Machine-learning estimates, not calculations

With ML-predicted r2SCAN+rVV10, we obtain for Ce(111) on NaCl(110) (rock salt structure) (remark: this method failed a lab check: a work of adhesion's change between two substrates) a work of separation of 0.76 J/m².

With ML-predicted r2SCAN+rVV10, we obtain for ScGe (001)/Ni (110) a work of separation of 3.32 J/m².

Calculations on Cr2AlC (0001)/Y5Ge3 (10-10) with ML-predicted r2SCAN+rVV10 yield a work of separation of 3.57 J/m².

Calculations on AuI (001)/BaSnO3 (100) with ML-predicted r2SCAN+rVV10 yield a work of separation of 0.49 J/m².

With ML-predicted r2SCAN+rVV10, we obtain for P4/mmm CoPt(101) on Cmcm ZrTe5(010) a work of separation of 0.94 J/m².

With ML-predicted r2SCAN+rVV10, we obtain for a Rh (001) coating on LiAlO2 (100) (remark: this method failed a lab check: a work of adhesion's change between two substrates) a work of separation of 0.94 J/m².

With ML-predicted r2SCAN+rVV10, we obtain for Bi2Ir2O7 (111)/A15 W (111) a work of separation of 4.67 J/m².

Calculations on Ta5Si3 (110)/PdCoO2 (0001) with ML-predicted r2SCAN+rVV10 yield a work of separation of 5.8 J/m².

With ML-predicted r2SCAN+rVV10, we obtain for a TiAl (101) coating on NaF (110) (remark: this method failed a lab check: a work of adhesion's change between two substrates) a work of separation of 0.77 J/m².

With ML-predicted r2SCAN+rVV10, we obtain for Co2Si (100)/hexagonal CdSe (11-20) (remark: this method failed a lab check: work of separation) a work of separation of 1.89 J/m².

Calculations on Pd(111) on Si3N4(10−10) (α-silicon nitride structure) with ML-predicted r2SCAN+rVV10 (remark: this method failed its lab check) yield a work of separation of 2.51 J/m².

Calculations on Ni3P (101)/PrH2 (110) with ML-predicted r2SCAN+rVV10 yield a work of separation of 2.41 J/m².

Calculations on Cr (111)/Ni2In3 (0001) with ML-predicted r2SCAN+rVV10 yield a work of separation of 3.56 J/m².

Calculations on Zn(0001) on N-ended Ta2N(11−21) (ε-Fe2N structure) with ML-predicted r2SCAN+rVV10 (remark: this method has passed no lab check, and failed one on pairs that react) yield a work of separation of 1.36 J/m².

With ML-predicted r2SCAN+rVV10, we obtain for Al (111)/Li2ZrF6 (20-21) (remark: this method failed a lab check: work of separation) a work of separation of 0.19 J/m².

Calculations on VB2 (10-11)/Pt2Si (101) with ML-predicted r2SCAN+rVV10 yield a work of separation of 2.45 J/m².